| compound | space group | method | index of refraction along c at a wavelength of 589 nm |
|---|---|---|---|
| AgAlSiO$_4$ | I-4, No. 82 | ML-r2SCAN shifted to the HSE06 gap | 1.64 |
| CdPdTeO$_6$ | P-31c, No. 163 | ML-r2SCAN shifted to the HSE06 gap | 2.21 |
| Fr$_3$SrTi$_2$I$_5$Br$_7$ | P-1, No. 2 | ML-r2SCAN+U+rVV10 shifted to the HSE06 gap | 2.06 |
| RbNa$_2$O(OH) | I4mm, No. 107 | ML-r2SCAN shifted to the HSE06 gap | 1.64 |
| Ba$_2$Si$_2$Bi$_2$Se$_9$ | I-4, No. 82 | ML-r2SCAN+rVV10 shifted to the HSE06 gap | 3.18 |
| Sr$_5$TaN$_5$ | Pbcm, No. 57 | ML-r2SCAN shifted to the HSE06 gap | 2.48 |
| ordered MgTe$_{0.75}$S$_{0.25}$ | Pmm2, No. 25 | ML-r2SCAN+rVV10 shifted to the HSE06 gap | 2.36 |
| FeVCrF$_6$ | C2, No. 5 | ML-r2SCAN+U shifted to the HSE06 gap | 1.65 |
| ordered Cs$_{0.5}$K$_{0.5}$FeS$_2$ | C2, No. 5 | ML-r2SCAN+rVV10 shifted to the HSE06 gap | 2.40 |
| LiCuAc$_2$Se$_4$ | I-4, No. 82 | ML-r2SCAN+rVV10 shifted to the HSE06 gap | 2.79 |
| Rb2Pu(FeO3)2 | R-3m | ML-r2SCAN shifted to the HSE06 gap | 1.88 |
| Rb$_3$Hf$_2$I$_9$ | P6$_3$/mmc, No. 194 | ML-r2SCAN+rVV10 shifted to the HSE06 gap | 2.15 |
| Li$_2$PtI$_6$ | P-31m, No. 162 | ML-r2SCAN+rVV10 shifted to the HSE06 gap | 3.17 |
| Y$_2$CuSbS$_5$ | Cmc2$_1$, No. 36 | ML-r2SCAN shifted to the HSE06 gap | 3.71 |
| MgTe$_3$(SO$_4$)$_6$ | R3, No. 146 | ML-r2SCAN+U shifted to the HSE06 gap | 1.82 |
| Sr$_3$As$_2$ | R-3c, No. 167 | ML-r2SCAN+rVV10 shifted to the HSE06 gap | 3.30 |
| Fr$_3$K$_5$Li$_3$EuF$_{14}$ | P-1, No. 2 | ML-r2SCAN shifted to the HSE06 gap + SOC | 1.43 |
| SnCo$_2$O$_4$F$_2$ | Pnma, No. 62 | ML-r2SCAN+U shifted to the HSE06 gap | 2.10 |
| Pt$_3$As$_2$S$_8$ | P-3m1, No. 164 | ML-r2SCAN+rVV10 shifted to the HSE06 gap | 3.06 |
| Lu$_2$SeS$_2$ | Pmm2, No. 25 | ML-r2SCAN shifted to the HSE06 gap | 2.59 |
| AgScGe2S6 | C2/c | ML-r2SCAN shifted to the HSE06 gap | 2.84 |
| C$_{17}$H$_{18}$OSe$_2$ | Iba2, No. 45 | ML-r2SCAN+rVV10 shifted to the HSE06 gap | 1.87 |
| Ca$_4$HgTe$_2$As$_2$ | C2/m, No. 12 | ML-r2SCAN+rVV10 shifted to the HSE06 gap | 3.59 |
| Cd$_3$(SeO$_4$)(SO$_3$)$_2$ | P2$_1$, No. 4 | ML-r2SCAN shifted to the HSE06 gap | 1.76 |